Values estimated by a neural network for possibly hypothetical materials:

Formula, Method, Remark, Schottky barrier Φn [eV]
MAX-phase Ti2AlN(0001)/perovskite LaLuO3(111) Schottky contact, ML-r2SCAN+rVV10 with HSE06 band edges, this method failed a lab check, 2.14
face-centered cubic Ag(111)/trigonal SiO2(10-10) Schottky contact, ML-r2SCAN+rVV10 with HSE06 band edges, this method failed a lab check, 3.96